{"compound": "CsBa6GeBi3", "space_group": "P21, monoclinic", "method": "ML-r²SCAN+rVV10", "lattice contribution to the thermal conductivity at 300 K (directional average, single isotope per element, r2SCAN + BTE) [W m-1 K-1]": 0.4}
{"compound": "NdIn3(BO3)4", "space_group": "R32, rhombohedral", "system": "temperature: 300", "method": "ML-r2SCAN meta-GGA", "lattice contribution to the thermal conductivity at 300 K (directional average, single isotope per element, r2SCAN + BTE) [W m-1 K-1]": 3}
{"compound": "Ba5Sn2P6", "space_group": "Pbam, orthorhombic", "system": "at T = 300 K", "method": "ML-r²SCAN+rVV10", "isotopically pure κ_ph [W m-1 K-1]": 2.3}
{"compound": "Sr2CdIrO6", "space_group": "P21/c", "system": "at 300 K", "method": "ML-r2SCAN meta-GGA", "isotopically pure κ_ph [W m-1 K-1]": 2.6}
{"compound": "BeIn2S4", "space_group": "Pnma", "system": "at 300 K", "method": "ML-r²SCAN+rVV10", "isotopically pure κ_ph [W m-1 K-1]": 4}
{"compound": "CsNa2Au3Sb2", "space_group": "R-3m, rhombohedral", "system": "at T = 300 K", "method": "ML-r²SCAN+rVV10", "isotopically pure κ_ph [W m-1 K-1]": 0.5}
{"compound": "Cd5OSe4", "space_group": "I-4m2, tetragonal", "method": "ML-r²SCAN+rVV10", "lattice contribution to the thermal conductivity at 300 K (directional average, single isotope per element, r2SCAN + BTE) [W m-1 K-1]": 2.7}
{"compound": "BaCaAuAs", "space_group": "F-43m, cubic", "system": "temperature: 300", "method": "ML-r²SCAN+rVV10", "lattice contribution to the thermal conductivity at 300 K (directional average, single isotope per element, r2SCAN + BTE) [W m-1 K-1]": 0.8}
{"compound": "K2AcPu3O12", "space_group": "C2/m, monoclinic", "system": "at T = 300 K", "method": "ML-r²SCAN+U", "isotopically pure κ_ph [W m-1 K-1]": 2.0}
{"compound": "CuPSe2", "space_group": "P21/c, monoclinic", "system": "at T = 300 K", "method": "ML-r²SCAN+rVV10", "isotopically pure κ_ph [W m-1 K-1]": 2.4}
{"compound": "As7PO20", "space_group": "P1, triclinic", "system": "at T = 300 K", "method": "ML-r2SCAN meta-GGA", "isotopically pure κ_ph [W m-1 K-1]": 7}
{"compound": "Zr5SnGe5PbO22", "space_group": "Pc, monoclinic", "method": "ML-r2SCAN meta-GGA", "lattice contribution to the thermal conductivity at 300 K (directional average, single isotope per element, r2SCAN + BTE) [W m-1 K-1]": 1.7}
{"compound": "Ba2TaAl5O14", "space_group": "P21, monoclinic", "system": "at T = 300 K", "method": "ML-r2SCAN meta-GGA", "isotopically pure κ_ph [W m-1 K-1]": 2.3}
{"compound": "HfI2", "space_group": "P63/mmc", "system": "temperature: 300", "method": "ML-r²SCAN+D4", "lattice contribution to the thermal conductivity at 300 K (directional average, single isotope per element, r2SCAN + BTE) [W m-1 K-1]": 10}
{"compound": "BiVO4", "space_group": "I41/amd", "method": "ML-r2SCAN meta-GGA", "lattice contribution to the thermal conductivity at 300 K (directional average, single isotope per element, r2SCAN + BTE) [W m-1 K-1]": 1.9}
{"compound": "BiNi2FeO6", "space_group": "R3, rhombohedral", "system": "at T = 300 K", "method": "ML-r²SCAN+U", "isotopically pure κ_ph [W m-1 K-1]": 10}
{"compound": "Li14Al8In7SiTe31", "space_group": "P-1, triclinic", "system": "temperature: 300", "method": "ML-r²SCAN+rVV10", "lattice contribution to the thermal conductivity at 300 K (directional average, single isotope per element, r2SCAN + BTE) [W m-1 K-1]": 1.6}
{"compound": "BaAg8Te2P2Se8", "space_group": "P21, monoclinic", "system": "at T = 300 K", "method": "ML-r2SCAN meta-GGA", "isotopically pure κ_ph [W m-1 K-1]": 0.26}
{"compound": "Tm2Te4O11", "space_group": "C2/c, monoclinic", "system": "temperature: 300", "method": "ML-r2SCAN meta-GGA", "lattice contribution to the thermal conductivity at 300 K (directional average, single isotope per element, r2SCAN + BTE) [W m-1 K-1]": 2.5}
{"compound": "Sr3BiN", "space_group": "Pm-3m, cubic", "system": "temperature: 300", "method": "ML-r2SCAN meta-GGA", "lattice contribution to the thermal conductivity at 300 K (directional average, single isotope per element, r2SCAN + BTE) [W m-1 K-1]": 2.7}
{"compound": "Sr3Ca3HPb2N", "space_group": "Fm-3m, cubic", "method": "ML-r2SCAN meta-GGA", "lattice contribution to the thermal conductivity at 300 K (directional average, single isotope per element, r2SCAN + BTE) [W m-1 K-1]": 2.1}
{"compound": "SrPt2S3", "space_group": "Pnma, orthorhombic", "system": "at T = 300 K", "method": "ML-r²SCAN+rVV10", "isotopically pure κ_ph [W m-1 K-1]": 2.4}
{"compound": "BaLaCoS3", "space_group": "Pnma, orthorhombic", "system": "at T = 300 K", "method": "ML-r²SCAN+rVV10", "isotopically pure κ_ph [W m-1 K-1]": 2.3}
{"compound": "Ca4HfMn2Nb2O14", "space_group": "P-4, tetragonal", "system": "at T = 300 K", "method": "ML-r²SCAN+U", "isotopically pure κ_ph [W m-1 K-1]": 2.8}
{"compound": "LaMg3O8", "space_group": "C2/m, monoclinic", "system": "at T = 300 K", "method": "ML-r²SCAN+U", "isotopically pure κ_ph [W m-1 K-1]": 5}
{"compound": "Sr3(YS3)2", "space_group": "R-3c, rhombohedral", "method": "ML-r2SCAN meta-GGA", "lattice contribution to the thermal conductivity at 300 K (directional average, single isotope per element, r2SCAN + BTE) [W m-1 K-1]": 2.2}
{"compound": "BiScSi2Te6", "space_group": "R3", "system": "temperature: 300", "method": "ML-r²SCAN+rVV10", "lattice contribution to the thermal conductivity at 300 K (directional average, single isotope per element, r2SCAN + BTE) [W m-1 K-1]": 2.9}
{"compound": "DyNbO4", "space_group": "P-1", "method": "ML-r2SCAN meta-GGA", "lattice contribution to the thermal conductivity at 300 K (directional average, single isotope per element, r2SCAN + BTE) [W m-1 K-1]": 4}
{"compound": "K3LiZr3S8", "space_group": "R-3m, rhombohedral", "system": "at T = 300 K", "method": "ML-r²SCAN+rVV10", "isotopically pure κ_ph [W m-1 K-1]": 1.9}
{"compound": "BaBe2O3", "space_group": "Imm2, orthorhombic", "system": "temperature: 300", "method": "ML-r2SCAN meta-GGA", "lattice contribution to the thermal conductivity at 300 K (directional average, single isotope per element, r2SCAN + BTE) [W m-1 K-1]": 10}
{"compound": "AuGaSe2", "space_group": "P21/m", "system": "at 300 K", "method": "ML-r²SCAN+rVV10", "isotopically pure κ_ph [W m-1 K-1]": 3}
{"compound": "BeZn6CdTe8", "space_group": "P-4, tetragonal", "method": "ML-r2SCAN meta-GGA", "lattice contribution to the thermal conductivity at 300 K (directional average, single isotope per element, r2SCAN + BTE) [W m-1 K-1]": 9}